Surrogate-model predictions

## monoclinic Ga2O3, Fe_i-C_O associate
ML-HSE results
binding energy Eb (energy cost of separating the pair) for (C_O–Fe_i)^0 formed from C_O^-1 + Fe_i^+1: 1.29 eV

## α-Al2O3, Sn_Al-Ga_Al associate
surrogate HSE results
remark: shallow levels aren't counted
(+1/-1) transition level above the valence band: 5.77 eV